Rough figures, taken from calculations and perturbed at random

crystal; space group; system; functional; remark; result
SnO; P4/nmm; migration of interstitial He, tetragonal, charge 0; approximate r2SCAN; -; hopping barrier for long-range diffusion (within the (0 0 1) plane) 0.94 eV
InGaZnO4; P2/m; W_In-V_Zn complex, an ordered alloy; approximate HSE06; W_In(+3) may not be converged; binding energy of the complex formed via W_In(+3) + v_Zn(-2) → W_In–v_Zn(+1) 2.12 eV
3C-SiC; -; O on C's site next to a vacancy of Si; approximate HSE06; -; energy of the 0/-1 transition below the conduction band bottom 0.22 eV
Ag; -; interstitial C atoms, fcc; approximate r2SCAN; -; migration energy (in all three dimensions) 0.93 eV
α-Al2O3; -; C on Al's site next to Ge on Al's site; approximate HSE06; -; binding energy (positive if they attract) (C_Al(+1) + Ge_Al(+1) → C_Al–Ge_Al(+2)) 0.62 eV
AlN; -; In interstitial carrying total charge +3, wurtzite; approximate r2SCAN; "r2SCAN's barrier changed by +0.38 eV from the smaller supercell to the larger, so it may not be converged in the cell's size; In r2SCAN a form with the displaced host atom further from the guest, or the host further rearranged, lies up to 0.3 eV below the lowest compact form"; long-range migration barrier (within the (0 0 1) plane) 2.32 eV
m-HfO2; -; Ca at a Hf site paired with a Zr atom occupying a Hf site; approximate HSE06; the host may rearrange around Ca_Hf–Zr_Hf(0); transition level for 0/-2 relative to the VBM 1.39 eV
rhombohedral LaAlO3; -; nearest-neighbor pair of a missing Al atom and N at an O site; approximate HSE06; the host may rearrange around v_Al(-1); binding energy associated with N_O(+3) + v_Al(-1) → N_O–v_Al(+2) 6.13 eV
HfZrO4; Pc; N substituting for O next to Y on the Zr site, an ordered alloy; approximate HSE06; -; transition level for +2/+1 relative to the VBM 2.62 eV
β-Ga2O3; -; Fe replacing a Ga atom next to Si replacing a Ga atom; approximate HSE06; -; energy lowering upon pairing, Fe_Ga(-1) + Si_Ga(+1) → Fe_Ga–Si_Ga(0) 0.47 eV
In0.5Ga0.5As, with In and Ga in alternate (001) planes (the real alloy is mostly random); -; H interstitial as a nearest neighbour of substitutional Zn on the Ga site; approximate HSE06; -; binding energy for E_F pinned at the conduction band's bottom 0.57 eV
bulk 2H-WS2; -; N_S-N_S pair; approximate HSE06; -; complex binding energy for total charge 0 0.09 eV